Predictions of a model fitted to DFT for real and hypothetical materials (not simulated directly):

We ran ML-G0W0 with spin-orbit coupling on ordered Sn0.75Ge0.25Te2 [P-3m1, #164] and found that its estimated band gap Eg is 0.36 eV.

We ran ML-HSE06 on Mg4Nb2O9 [P-3c1] and found that its estimated band gap Eg is 5.33 eV.